Estimated by a model fitted to DFT

{"formula": "4H-SiC", "case": "substitutional Ga on the Si sublattice paired with substitutional Sb on the C sublattice", "xc": "surrogate HSE06", "remark": "shallow levels aren't counted", "+2/+1 level, VBM-referenced [eV]": 0.13}
{"formula": "wurtzite GaN", "case": "Ta(Ga) diffusing via V(Ga), q = -3", "xc": "surrogate r2SCAN", "migration energy [eV]": 2.5}
{"formula": "α-quartz SiO2", "case": "Ge-on-Si substitution paired with Li at an interstitial site at nearest-neighbour distance", "xc": "estimated HSE06", "binding energy for E_F pinned at mid-gap [eV]": 0.02}
{"formula": "beta-Si3N4", "case": "Re on the Si sublattice as a nearest neighbour of Si at an interstitial site", "xc": "ML-estimated HSE06", "remark": "shallow levels aren't counted", "+2/+1 thermodynamic level below the CBM [eV]": 3.94}
{"formula": "bulk 2H-MoS2", "case": "complex of the H_i defect and Na at a site normally held by Mo at nearest-neighbour separation", "xc": "estimated HSE06", "remark": "shallow levels aren't counted", "(-1/-2) level measured from the valence band maximum [eV]": 0.63}
{"formula": "monoclinic ZrO2", "case": "Si in place of one Zr atom beside substitutional In on the Zr sublattice", "xc": "estimated HSE06", "fixed-charge binding energy (q = -3) [eV]": -0.1}
{"formula": "theta-Al2O3", "case": "carbon interstitial complexed with a vanadium interstitial", "xc": "ML-HSE", "remark": "shallow levels aren't counted", "ε(3+/2+) − Ev [eV]": 1.6}
{"formula": "wurtzite AlN", "sg": "P63mc", "case": "P substituting for Al with a single Mn atom replacing Al as its nearest neighbour", "xc": "estimated HSE06", "remark": "shallow levels aren't counted", "(-1/-2) level measured from the valence band maximum [eV]": 5.36}
{"formula": "Si-I", "case": "nearest-neighbour pair of one Cu atom in an interstitial position and an interstitial O atom", "xc": "ML-estimated HSE06", "complex binding energy, Cu_i(+1) + O_i(0) → Cu_i–O_i(+1) [eV]": 0.28}
{"formula": "zinc-blende GaAs", "sg": "F-43m", "case": "I on the As site next to Si in place of one Ga atom", "xc": "ML-estimated HSE06", "binding energy (positive if they attract) (between neutral defects) [eV]": 0.22}
{"formula": "rock-salt MgO", "case": "mobile interstitial Se, q = 0", "xc": "ML-estimated r2SCAN", "energy barrier for diffusion (excluding formation) [eV]": 0.87}
{"formula": "HfZrO4", "sg": "Pc", "case": "Sr at a site normally held by Hf paired with a single As atom replacing O at nearest-neighbour distance, an ordered alloy", "xc": "estimated HSE06", "remark": "shallow levels aren't counted", "thermodynamic charge transition level (+3/+1) from the valence band [eV]": 2.17}
{"formula": "SiGe, ordered as zinc blende (the real alloy is random)", "case": "nearest-neighbor pair of an O atom at an interstitial site and a N atom occupying a Ge site", "xc": "ML-HSE06", "binding energy (positive if they attract) (N_Ge(0) + O_i(0) → N_Ge–O_i(0)) [eV]": 0.88}
{"formula": "GaSb", "sg": "F-43m", "case": "0 state of interstitial Pd atoms, zinc-blende", "xc": "ML-HSE06", "migration barrier [eV]": 0.24}
{"formula": "diamond", "case": "Al_C-Cd_C pair", "xc": "ML-estimated HSE06", "binding energy for all-neutral constituents [eV]": 4.19}
{"formula": "YOF", "case": "interstitial Be, q = +2, rhombohedral", "xc": "ML-predicted r2SCAN", "migration enthalpy [eV]": 1.36}
{"formula": "zinc-blende InP", "case": "Ti-on-In substitution directly beside Ga on the P sublattice", "xc": "surrogate HSE06", "remark": "shallow levels aren't counted", "0/-1 transition level relative to the CBM (downward) [eV]": 0.56}
{"formula": "rhombohedral LaAlO3", "case": "Cd_Al-Ta_La pair", "xc": "ML-estimated HSE06", "binding energy with pair and constituents neutral [eV]": 4.38}
{"formula": "β-Ga2O3", "sg": "C2/m", "case": "Fe occupying one Ga site in the first coordination shell of the P-on-O substitution", "xc": "surrogate HSE06", "binding energy (positive if they attract) (Fe_Ga(0) + P_O(+1) → Fe_Ga–P_O(+1)) [eV]": 0.25}
{"formula": "zinc-blende AlAs", "case": "Re occupying one Al site in the first coordination shell of O at a site normally held by As", "xc": "ML-estimated HSE06", "binding energy (positive if they attract) (Fermi level at the valence band's top) [eV]": -0.38}
{"formula": "wurtzite BeO", "sg": "P63mc", "case": "silicon in place of one oxygen atom paired with a hydrogen atom at an interstitial site", "xc": "ML-predicted HSE06", "association energy for Si_O(+2) + H_i(+1) → Si_O–H_i(+3) [eV]": 0.44}
{"formula": "InGaZnO4", "sg": "P2/m", "case": "K_Zn-Ti_In pair, an ordered alloy", "xc": "surrogate HSE06", "remark": "shallow levels aren't counted", "+1/0 level relative to the VBM [eV]": 0.49}
{"formula": "monoclinic HfO2", "sg": "P21/c", "case": "nitrogen substituting for oxygen next to a missing hafnium atom", "xc": "ML-estimated HSE06", "remark": "shallow levels aren't counted", "ε(+4/+3) above the valence band maximum [eV]": 0.27}
{"formula": "Pt", "case": "Ba(Pt) diffusing via V(Pt), fcc", "xc": "surrogate r2SCAN", "energy barrier for diffusion (excluding formation) [eV]": 2.07}
{"formula": "hexagonal La2O3", "case": "interstitial nickel beside sulfur on the oxygen site", "xc": "surrogate HSE06", "binding energy (positive if they attract) (Fermi level at the conduction band's bottom) [eV]": 0.65}
{"formula": "bixbyite In2O3", "case": "substitutional K on the In sublattice paired with a Sc_In substitution", "xc": "ML-predicted HSE06", "remark": "shallow levels aren't counted", "transition level above valence band (+1/0) [eV]": 0.54}
{"formula": "diamond-cubic Ge", "case": "bismuth substituting for germanium next to a vacancy on the germanium site", "xc": "ML-predicted HSE06", "defect-pair binding energy for Bi_Ge(+1) + v_Ge(-3) → Bi_Ge–v_Ge(-2) [eV]": 1.64}
{"formula": "wurtzite ZnO", "sg": "P63mc", "case": "Fe on Zn's site next to interstitial F", "xc": "ML-estimated HSE06", "equilibrium binding energy at mid-gap [eV]": 0.79}
{"formula": "zinc-blende GaP", "case": "Ca_Ga substitutional defect with Cd substituting for Ga as its nearest neighbour", "xc": "ML-HSE06", "reaction energy gain for Ca_Ga(-1) + Cd_Ga(-1) → Ca_Ga–Cd_Ga(-2) [eV]": -0.38}
{"formula": "anatase (TiO₂)", "case": "complex of a N-on-O substitution and vanadium in an interstitial position", "xc": "ML-estimated HSE06", "binding energy ((N_O–vanadiumᵢ)[−] formed from N_O[−] + vanadiumᵢ[0], positive if bound) [eV]": 0.33}
{"formula": "zinc-blende ZnS", "sg": "F-43m", "case": "Sn atom occupying a Zn site next to Zr in place of one Zn atom", "xc": "ML-HSE06", "remark": "shallow levels aren't counted", "(+2/0) level measured from the valence band maximum [eV]": 2.24}
{"formula": "rutile GeO2", "sg": "P42/mnm", "case": "La occupying one Ge site next to Zn on the Ge sublattice", "xc": "ML-HSE06", "reaction energy gain for La_Ge(-1) + Zn_Ge(0) → La_Ge–Zn_Ge(-1) [eV]": 1.07}